For Ag3SeI3O13, the room-temperature ML-estimated highest phonon frequency is 870 cm⁻¹.
For Ge2WO5, the room-temperature ML-estimated highest phonon frequency is 960 cm⁻¹.